Surrogate-model predictions

ML-estimated HSE06 predicts that Ga substituting for Al next to Li in place of one Al atom in α-Al2O3 has a binding energy (Fermi level at the conduction band's bottom) of -1.17 eV.